Estimated by a model fitted to DFT

* β-SiC, chromium–zinc defect pair (CrC–ZnSi): ML-predicted HSE06 association energy for p-type limit, EF = Ev (isolated defects minus complex) 1.95 eV
* HfO2 (space group Pca21), C on O's site next to Lu on Hf's site: ML-HSE06 association energy for C_{O} (q = +6) + Lu_{Hf} (q = -1) ⇌ (C_{O}-Lu_{Hf}) (q = +5) (isolated defects minus complex) 1.22 eV